Calculated results with some random noise added

| compound | symmetry | system | theory | remark | result |
|---|---|---|---|---|---|
| diamond cubic Si | - | In_Si substitutional defect as a nearest neighbour of one O atom in an interstitial position | approximate HSE06 | - | position of the 0/-1 level above the VBM 0.51 eV |
| alpha-SnO | - | substitutional In on the Sn site and a single Sn vacancy on neighbouring sites | approximate HSE06 | - | -1/-3 charge-state transition energy above the VBM 0.23 eV |
| α-GaN | - | B_Ga-Fe_Ga complex | approximate HSE06 | - | transition level above valence band (0/-1) 2.87 eV |
| 4H-SiC | - | nearest-neighbour configuration of the B_Si substitutional defect and substitutional Cl on the C site | approximate HSE06 | - | thermodynamic charge transition level (0/-1) from the valence band 2.69 eV |
| HfZrO4 | Pc | complex of a fluorine atom occupying an oxygen site and a tantalum atom occupying a hafnium site, an ordered alloy | approximate HSE06 | - | (+2/+1) level measured from the valence band maximum 4.42 eV |
| monoclinic ZrO2 | P21/c | substitutional Al on the Zr site directly beside the H interstitial | approximate HSE06 | - | E(0/-2) − E_VBM 4.01 eV |
| HfO2 | Pca21 | first-neighbour pair formed by La on the Hf sublattice and Si occupying one Hf site | approximate HSE06 | the host may rearrange around La_Hf–Si_Hf(+1) | E(+1/0) − E_VBM 0.9 eV |
| alpha-quartz SiO2 | - | one K atom in an interstitial position next to S occupying one O site | approximate HSE06 | S_O–K_i(+2) is lower with its parts further apart; S_O–K_i(+1) is lower with its parts further apart | thermodynamic +2/+1 level above the valence band 0.5 eV |
| 2H-MoS2 | P63/mmc | carbon atom occupying a sulfur site next to substitutional selenium on the sulfur sublattice | approximate HSE06 | C_S–Se_S(-1) has its parts in two layers; C_S–Se_S(-2) has its parts in two layers | -1/-2 ionization level above the VBM 1.64 eV |
| zinc-blende ZnSe | - | nearest-neighbor pair of a vacant selenium site and lithium replacing a zinc atom | approximate HSE06 | - | +1/-1 thermodynamic level (from VBM) 1.64 eV |
| wurtzite AlN | P63mc | Hf-on-Al substitution directly beside substitutional Zr on the Al site | approximate HSE06 | - | ε(+2/+1) above the valence band maximum 3.43 eV |
| α-Al2O3 | - | carbon atom occupying an oxygen site next to silicon replacing an aluminum atom | approximate HSE06 | - | (+3/+2) level measured from the valence band maximum 2.36 eV |
| C | Fd-3m | 1NN complex of substitutional N on the C site with the Ge-on-C substitution | approximate HSE06 | - | 0/-1 ionization level above the VBM 4.31 eV |
| hexagonal BN | - | nearest-neighbor pair of a missing N atom and Si in place of one B atom | approximate HSE06 | Si_B–v_N(0) has rearranged away from the named sites | (0/-1) level measured from the valence band maximum 4.45 eV |
| bixbyite In2O3 | - | F interstitial | approximate HSE06 | F_i can rearrange into a lower defect | 0/-1 level relative to the VBM 0.76 eV |
| cubic GaAs | - | nearest-neighbor pair of the Ga vacancy and Zn in place of one Ga atom | approximate HSE06 | Zn_Ga–v_Ga(0) can rearrange into a lower defect; the host may rearrange around Zn_Ga–v_Ga(0); the host may rearrange around Zn_Ga–v_Ga(-1); Zn_Ga–v_Ga can rearrange into a lower defect | transition level above valence band (0/-1) 0.61 eV |
| C-type Sc2O3 | - | nearest-neighbor pair of substitutional nitrogen on the oxygen sublattice and an aluminum atom occupying a scandium site | approximate HSE06 | - | thermodynamic 0/-1 level above the valence band 2.77 eV |
| zircon-type HfSiO4 | - | 1NN complex of Y occupying one Hf site with one N atom in place of a host O atom | approximate HSE06 | - | 0/-1 level, VBM-referenced 2 eV |
| C-type Y2O3 | - | O atom at an interstitial site | approximate HSE06 | - | transition level above valence band (+2/+1) 0.16 eV |
| fluorite CaF2 | - | V_Ca-F_i pair | approximate HSE06 | - | transition level above valence band (-1/-2) 2.69 eV |
| β-Ga2O3 | - | nearest-neighbour configuration of one H atom in an interstitial position and the Cl-on-O substitution | approximate HSE06 | - | +2/0 level, VBM-referenced 4.98 eV |
| hexagonal La2O3 | - | O vacancy immediately neighbouring an interstitial H atom | approximate HSE06 | the atom fills the vacancy | +1/-2 thermodynamic level (from VBM) 4.75 eV |
| anatase (TiO2) | - | Nb in place of one Ti atom paired with a vacant Ti site | approximate HSE06 | the host may rearrange around Nb_Ti–v_Ti(+1) | location of ε(+1/-3) above the valence band edge 1.23 eV |
| zinc-blende GaP | - | Si on Ga's site next to a vacancy of P | approximate HSE06 | Si_Ga–v_P can rearrange into a lower defect | 0/-1 thermodynamic level (from VBM) 1.26 eV |